A-site-ordered spinel Cr4CuGaS8 / ML-HSE06 / ε_∞: 8.2